# Learned estimates of DFT results

With ML-r2SCAN with HSE06 band edges, we obtain for a ZrAg/AlGaAs₂(110) Schottky contact (remark: this method failed a lab check) an n-type SBH of 0.8 eV.

With ML-r2SCAN with HSE06 band edges, we obtain for N on Mg's site in MgGeN2 [Pna21] (remark: further charges may be stable) a transition level ε(0/−) measured from the VBM of 2.5 eV.

With ML-r2SCAN with HSE06 band edges, we obtain for an Yb₃Ge₅/AlN(000-1) Schottky contact (remark: this method failed a lab check) an n-type SBH of 3.2 eV.

With ML-r2SCAN meta-GGA, we obtain for a RhF₃(01-12) slab [R-3c] an ionization energy of 7.6 eV.